Properties predicted by machine learning for materials that may not exist (not simulated directly):

Q: What does ML-DFT (r2SCAN) give for Au7In2Si2 (No. 12)?
A: The R(450 nm) is 65.2 %.

Task: estimate the ML-DFT (r2SCAN) result for ZnBeGe2N4 (No. 82) (300 K).
Answer: frequency below which phonons contribute 50% of κ_L 91 cm-1